Surrogate-model predictions for real and hypothetical materials.

Within ML-DD-RSH-CAM, Br on Se's site in Hf2N2Se (P-3m1) (remark: further charges may be stable) is found to have a (+/0) CTL above the VBM of 1.46 eV.
Within ML-HSE06 hybrid DFT, Sn on the Be site in tetragonal silver beryllium arsenide (AgBeAs) (P4/nmm, #129) (remark: further charges may be stable) is found to have a (+/0) CTL above the VBM of 0.28 eV.
Within ML-HSE06 hybrid DFT, H in an interstitial position in rhombohedral In$_6$TeO$_{12}$ (R$\bar{3}$, #148) (remark: further charges may be stable) is found to have a (+/0) CTL above the VBM of 2.88 eV.
Within ML-r²SCAN with HSE06 band edges, Sb on O's site in Zn2GeO3 (P4/nmm) (remark: further charges may be stable) is found to have a (+/0) CTL above the VBM of 0.92 eV.
Within ML-r²SCAN+rVV10 with HSE06 band edges, Si on the Ga site in monoclinic Ga$_4$SbAsP$_6$ (C2/m, #12) (remark: further charges may be stable) is found to have a (+/0) CTL above the VBM of 0.98 eV.
Within ML-r²SCAN+rVV10 with HSE06 band edges, interstitial Se in orthorhombic Cd$_3$SeTe$_2$ (Fdd2, #43) (remark: further charges may be stable) is found to have a (+/0) CTL above the VBM of 0.18 eV.
Within ML-HSE06 hybrid DFT, a vacant O site in orthorhombic LaNO$_3$ (Pnma, #62) (remark: further charges may be stable) is found to have a (+/0) CTL above the VBM of 2.19 eV.
Within ML-r²SCAN+rVV10 with HSE06 band edges, Si on B's site in BaHgB4Se4S4 (C2/m) (remark: further charges may be stable) is found to have a (+/0) CTL above the VBM of 1.69 eV.